Estimated by a model fitted to DFT

With ML-predicted hybrid DFT (HSE06), we obtain for interstitial gallium diffusion in ZnTe [No. 216] (zinc-blende, q = +1) a migration barrier of 0.98 eV. Calculations on the iron–vacancy pair moving on the nickel sublattice in Ni [No. 225] (fcc) with ML-estimated DFT (r2SCAN) yield a migration barrier of 1.19 eV. Calculations on the cadmium–vacancy pair moving on the silicon sublattice in TiSi2 [No. 70] (C54) with ML-estimated DFT (r2SCAN) yield a migration barrier of 1.42 eV. With ML-predicted DFT (r2SCAN), we obtain for interstitial indium diffusion in ZnO [No. 186] (wurtzite, q = +3) a migration barrier of 1.07 eV. Calculations on interstitial silicon diffusion in CaF2 [No. 225] (fluorite-type, q = +2) with estimated DFT (r2SCAN) yield a migration barrier of 1.44 eV. With surrogate hybrid DFT (HSE06), we obtain for the potassium–vacancy pair moving on the yttrium sublattice in Y2O3 [No. 206] (bixbyite, q = -5) a migration barrier of 2.48 eV. With ML-DFT (r2SCAN), we obtain for interstitial molybdenum diffusion in GaSb [No. 216] (zinc-blende, q = 0) a migration barrier of 0.95 eV. Calculations on the yttrium–vacancy pair moving on the carbon sublattice in C [No. 227] (diamond-cubic, q = +1) with ML-hybrid DFT (HSE06) yield a migration barrier of 9.97 eV. Calculations on interstitial bromine diffusion in Y3Al5O12 [No. 230] (garnet, q = -1) with ML-predicted DFT (r2SCAN) yield a migration barrier of 1.02 eV. With ML-predicted hybrid DFT (HSE06), we obtain for the copper–vacancy pair moving on the silicon sublattice in Si [No. 227] (diamond-cubic, q = 0) a migration barrier of 1.1 eV. With estimated hybrid DFT (HSE06), we obtain for interstitial tungsten diffusion in MoS2 [No. 194] (bulk 2H, q = 0) a migration barrier of 1.49 eV. Calculations on interstitial hydrogen diffusion in SnO [No. 129] (tetragonal, q = -1) with ML-estimated DFT (r2SCAN) yield a migration barrier of 0.61 eV. Calculations on interstitial titanium diffusion in HfO2 [No. 29] (polar orthorhombic, q = +3) with surrogate DFT (r2SCAN) yield a migration barrier of 2.78 eV. With ML-hybrid DFT (HSE06), we obtain for Sn migration by the interstitial mechanism in GaP [F-43m] (zinc-blende, charge 0) a migration barrier of 0.89 eV. Calculations on the oxygen–vacancy pair moving on the tantalum sublattice in Ta [No. 229] (bcc) with estimated DFT (r2SCAN) yield a migration barrier of 1.24 eV. With surrogate DFT (r2SCAN), we obtain for the lanthanum–vacancy pair moving on the tantalum sublattice in TaC [No. 225] (rock-salt) a migration barrier of 4.89 eV.